Machine-learning estimates, not calculations

{"compound": "4H-SiC", "system": "Mnᵢ diffusion, q = +3", "method": "ML-predicted r2SCAN", "migration barrier [eV]": 2.74}
{"compound": "β-Si₃N₄", "system": "vacancy-assisted diffusion of substitutional oxygen on nitrogen sites, q = 0", "method": "ML-r2SCAN", "migration barrier [eV]": 5.12}
{"compound": "rhombohedral TaLiO₃", "system": "Feᵢ diffusion, q = 0", "method": "estimated r2SCAN", "migration barrier [eV]": 0.75}
{"compound": "SnO2", "space_group": "P42/mnm", "system": "vanadium migration by the interstitial mechanism, rutile, charge +5", "method": "ML-r2SCAN", "migration barrier [eV]": 0.74}
{"compound": "zinc-blende ZnTe", "system": "vacancy-assisted diffusion of substitutional lanthanum on zinc sites, q = -1", "method": "estimated HSE06", "migration barrier [eV]": 1.66}
{"compound": "fcc Al", "system": "vacancy-assisted diffusion of substitutional lutetium on aluminum sites", "method": "ML-estimated r2SCAN", "migration barrier [eV]": 1.34}
{"compound": "bixbyite In₂O₃", "system": "vacancy-assisted diffusion of substitutional chlorine on oxygen sites, q = +1", "method": "ML-estimated r2SCAN", "migration barrier [eV]": 2.69}
{"compound": "GaAs", "space_group": "F-43m", "system": "Si migration by the vacancy mechanism, zinc-blende, on As's site, paired with a vacancy of As, charge 0", "method": "ML-predicted r2SCAN", "migration barrier [eV]": 2.6}
{"compound": "zinc-blende CdTe", "system": "vacancy-assisted diffusion of substitutional potassium on cadmium sites, q = -3", "method": "ML-r2SCAN", "migration barrier [eV]": 1.56}
{"compound": "BAs", "space_group": "F-43m", "system": "Si migration by the interstitial mechanism, zinc-blende, charge 0", "method": "ML-predicted r2SCAN", "migration barrier [eV]": 1.08}
{"compound": "Ga2O3", "space_group": "C2/m", "system": "Si migration by the interstitial mechanism, β-phase, charge +2", "method": "ML-predicted r2SCAN", "migration barrier [eV]": 1.09}
{"compound": "zinc-blende AlAs", "system": "Sbᵢ diffusion, q = -1", "method": "ML-r2SCAN", "migration barrier [eV]": 1.05}